Surrogate-model predictions

compound	symmetry	system	functional	remark	result
4H-silicon carbide	-	aluminum-for-silicon substitution neighboring an aluminum-for-silicon substitution	ML-estimated HSE	-	binding energy (positive if they attract) (between neutral defects) 0.23 eV
wurtzite gallium nitride	-	chlorine-for-nitrogen substitution neighboring a hafnium-for-gallium substitution	surrogate HSE	-	binding energy (positive if they attract) (Fermi level at mid-gap) -1.14 eV
α-quartz silica	P3<sub>2</sub>21	bromine interstitial migration, charge state -1	estimated r²SCAN	-	migration barrier 0.27 eV
cubic cadmium telluride	-	lithium interstitial defect neighboring a nitrogen interstitial defect	ML-estimated HSE	-	binding energy (positive if they attract) (Li_i(+1) + N_i(+1) → Li_i–N_i(+2)) 0 eV
monoclinic hafnium oxide	P2<sub>1</sub>/c	silicon-for-oxygen substitution neighboring a zirconium-for-hafnium substitution	ML-estimated HSE	shallow levels aren't counted	transition level above valence band (-1/-2) 3.42 eV
corundum (alumina)	-	titanium-for-aluminum substitution neighboring a copper interstitial defect	surrogate HSE	-	binding energy (positive if they attract) (between neutral defects) 2.78 eV
zinc-blende AlAs	F-43m	Ca on Al's site next to Zr on Al's site	ML-predicted HSE	-	binding energy (positive if they attract) (Ca_Al(-1) + Zr_Al(+1) → Ca_Al–Zr_Al(0)) 0.42 eV
HfZrO4	Pc	Al on Hf's site next to Lu on Zr's site, an ordered alloy	ML-HSE	-	binding energy (positive if they attract) (Fermi level at the host's own trapped hole's level) 1.14 eV